This document contains no calculations or measurements, only machine-learned estimates of what each named method would give. Some random noise has been added.

With the estimated r²SCAN functional, the relaxed work of separation for Sb(0001) deposited over magnesium impurities at 1.3e15 cm⁻² on CoSi(001) (remark: not checked against measurements) works out to about 1.2 J m⁻².
For the work of separation of the Pd(111)/ZnO(10-10) stack with 1.1e15 nitrogen atoms per square centimetre between the layers (remark: not checked against measurements), estimated r²SCAN yields 0.1 J m⁻².
System: NiAl(110) on rock salt-type TaN(110) with magnesium impurities at 6.1e14 cm⁻² trapped beneath the film (remark: not checked against measurements); functional: estimated r²SCAN; relaxed interfacial work of separation: 1.6 J m⁻².
For an overlayer of V(110) on MgAl<sub>2</sub>O<sub>4</sub>(001) with magnesium at a dose of 3.1e14 cm^-2 at the buried interface (remark: this method failed a lab check: a work of adhesion's change between two substrates), we find the estimated r2SCAN+rVV10 work of separation after relaxation to be 1.0 J m⁻².
For a system consisting of the Sn(100)/Ta-terminated Ta<sub>2</sub>N(0001) boundary decorated with a sheet density of 2.5e14 chlorine atoms per cm² (remark: this method has passed no lab check, and failed one on pairs that react), the estimated r2SCAN+rVV10 relaxed adhesion energy (work per area to split the interface, minimized over which surface keeps the impurity) is 2.1 J m⁻².
According to estimated r²SCAN, the work of separation for a layer of Cu(111) on a substrate of tetragonal zirconia-type ZrO<sub>2</sub>(101) with fluorine at a dose of 2.2e14 cm^-2 sandwiched between them (remark: not checked against measurements) equals 0.88 J m⁻².
Estimated separation energy per unit area (after relaxation, impurity kept on the side that minimizes the energy) for Ga(010) on NaF(001) with a sheet density of 1.9e14 nitrogen atoms per cm² trapped beneath the film (remark: not checked against measurements) (estimated r²SCAN): 0.1 J m⁻².
The value we adopt for the estimated r²SCAN relaxed adhesion energy (work per area to split the interface, minimized over which surface keeps the impurity) of a film of Al(111) on LaB<sub>6</sub>(111) with 10.1 oxygen atoms per square nanometre at the interface (remark: not checked against measurements) is 0.2 J m⁻².
In the estimated r²SCAN description of an overlayer of TiN(001) on Nb<sub>2</sub>O<sub>5</sub>(111) with 9.9e14 carbon atoms per square centimetre at the buried interface (remark: not checked against measurements), the relaxed separation energy per unit area is about 0.4 J m⁻².
For a system consisting of the Al(001)/HfSi<sub>2</sub>(111) interface with 3.9 atoms/nm² of carbon (remark: not checked against measurements), the estimated r²SCAN relaxed adhesion energy (work per area to split the interface, minimized over which surface keeps the impurity) is 1.6 J m⁻².
Property: interfacial work of separation; system: a film of Rh(111) on KBr(001) with 5.3 atoms/nm² of manganese at the interface (remark: not checked against measurements); estimated r²SCAN value: 1.0 J m⁻².
For B-terminated ScB<sub>2</sub>(11-21) coated with Mg(0001), with 1.4e15 oxygen atoms per square centimetre at the boundary (remark: not checked against measurements), estimated r²SCAN gives the impurity-modified work of separation as 2.67 J m⁻².
Estimated relaxed work of separation (cost per unit area of detaching the film, with the impurity on the more favourable face) for Cu(111) on RuO<sub>2</sub>(110) with boron at 2/3 monolayer coverage trapped beneath the film (remark: this method has passed no lab check, and failed one on pairs that react) (estimated r2SCAN+rVV10): 2.3 J m⁻².
Estimated r2SCAN+rVV10 predicts the relaxed adhesion energy (work per area to split the interface, minimized over which surface keeps the impurity) for the Sn(100)/PtSi(111) interface after the addition of 10.5 carbon atoms per square nanometre (remark: this method has passed no lab check, and failed one on pairs that react) to be about 1.2 J m⁻².
At the estimated r2SCAN+rVV10 level, the interfacial work of separation (both surfaces relaxed, impurity retained by the one that binds it more strongly) for the Na(110)-on-B-terminated MoB<sub>2</sub>(0001) interface carrying zirconium impurities at 2.8e14 cm⁻² (remark: this method has passed no lab check, and failed one on pairs that react) is 1.9 J m⁻².
The estimated r²SCAN prediction for the impurity-modified work of separation of polar orthorhombic hafnia-type ZrO<sub>2</sub>(210) coated with Mo(110), with 2.6 chromium atoms per square nanometre at the boundary (remark: not checked against measurements) is about 1.7 J m⁻².
At the estimated r²SCAN level, the work of separation (relaxed separated slabs minus the joined interface, per unit area, with the impurity on its preferred side) for a layer of TiN(001) on a substrate of WC-terminated W<sub>2</sub>C(110) with oxygen at 3.8 atoms per nm² sandwiched between them (remark: not checked against measurements) is 1.3 J m⁻².
Going by estimated r2SCAN+rVV10, the relaxed separation work for the Au(111)/W<sub>2</sub>C(111) junction incorporating boron at 1/4 monolayer coverage (remark: this method has passed no lab check, and failed one on pairs that react) should be about 2.81 J m⁻².
